Predictions of a model fitted to DFT for materials that may not exist

Formula & Space group & Method & ε″ (interband, 3 eV) \\
\hline
BaPdCa4 & F-43m & ML-DFT (r2SCAN) & 3.51 \\
ScNiRuRh & Pmmm & ML-DFT (r2SCAN) & 17.2 \\
Ni1 Os1 Ta1 & Pnma & ML-DFT (r2SCAN) & 24.2 \\
Ca3 Hf2 Zn2 & C2/m & ML-DFT (r2SCAN) & 7.42 \\
Mn4 Mo1 Zn1 & F-43m & ML-DFT (r2SCAN) & 21.2 \\
Ni4 Pt4 Ti1 & Cm & ML-DFT (r2SCAN) & 17.3 \\
Ca2 Ir1 Sn4 Zn1 & Amm2 & ML-DFT (r2SCAN) & 15.4 \\
Er3 Ni12 Pd6 Si6 Ti4 & R3m & ML-DFT (r2SCAN) & 15.5 \\
Hf1 Pd1 Te2 & Pmna & ML-r2SCAN+rVV10 & 10.6 \\
Rh1 Si2 Sr1 Zr1 & I-4m2 & ML-DFT (r2SCAN) & 12.7 \\
Au1 Ba1 In5 Ir1 & Imm2 & ML-DFT (r2SCAN) & 11.7 \\
S2 Sn1 Zr1 & R3m & ML-DFT (r2SCAN) & 8.8 \\